Properties predicted by machine learning for known or invented materials (not simulated directly).

* gallium telluride in C2/m, #12: ML-r²SCAN+rVV10 mean lattice thermal conductivity with one isotope of each element at 300 K by the Boltzmann equation in r2SCAN 5.6 W/(m K)
* CsP in P21/c, #14: ML-r2SCAN mean lattice thermal conductivity with one isotope of each element at 300 K by the Boltzmann equation in r2SCAN 0.50 W/(m K)
* MgLaSrSbO6 in Cc, #9: ML-r2SCAN mean lattice thermal conductivity with one isotope of each element at 300 K by the Boltzmann equation in r2SCAN 3.12 W/(m K)
* Cs2MnZn2P16 in P-4m2, temperature: 300: ML-r²SCAN+rVV10 mean lattice thermal conductivity with one isotope of each element at 300 K by the Boltzmann equation in r2SCAN 1.46 W/(m K)
* GaIn7Ca4Ba8As16 in P-1, #2, 300 K: ML-r²SCAN+rVV10 isotopically pure lattice thermal conductivity 0.86 W/(m K)
* ZrSbGe2O7 in C2, #5, 300 K: ML-r²SCAN+U isotopically pure lattice thermal conductivity 1.76 W/(m K)
* calcium arsenate in P-1, #2, 300 K: ML-r²SCAN+U isotopically pure lattice thermal conductivity 1.83 W/(m K)
* UPa3Rb4S12 in P21, #4: ML-r2SCAN mean lattice thermal conductivity with one isotope of each element at 300 K by the Boltzmann equation in r2SCAN 0.92 W/(m K)
* SnMgNa2Te4 in I-4, #82, 300 K: ML-r²SCAN+rVV10 isotopically pure lattice thermal conductivity 0.64 W/(m K)
* Al2MgGeC2N6 in P-1, #2, temperature: 300: ML-r2SCAN mean lattice thermal conductivity with one isotope of each element at 300 K by the Boltzmann equation in r2SCAN 16.4 W/(m K)
* PuLi4O4 in C2/m, #12: ML-r2SCAN mean lattice thermal conductivity with one isotope of each element at 300 K by the Boltzmann equation in r2SCAN 7.1 W/(m K)
* BaAl2As4O14 in P-1, #2, 300 K: ML-r²SCAN+U isotopically pure lattice thermal conductivity 4.1 W/(m K)
* LaCo3O6 in Ia-3: ML-r2SCAN mean lattice thermal conductivity with one isotope of each element at 300 K by the Boltzmann equation in r2SCAN 9.6 W/(m K)
* TcLi5N4 in Pmmn, #59, 300 K: ML-r2SCAN isotopically pure lattice thermal conductivity 7.8 W/(m K)
* MgGeIrO6 in P6mm, at 300 K: ML-r2SCAN isotopically pure lattice thermal conductivity 12.5 W/(m K)
* GaCo2F7 in P21212, #18, 300 K: ML-r²SCAN+U isotopically pure lattice thermal conductivity 3.8 W/(m K)